Machine-learning estimates, not calculations

Task: estimate the ML-predicted HSE result for F on C's site next to K on C's site in C (space group Fd-3m).
Answer: binding energy (positive if they attract) (Fermi level at the valence band's top) 3.78 eV

Q: What does ML-HSE give for a pair made of Sn replacing Hf and I replacing O in baddeleyite-type HfO₂?
A: The binding energy (positive if they attract) (I_O(+7) + Sn_Hf(0) → I_O–Sn_Hf(+7)) is 0.14 eV.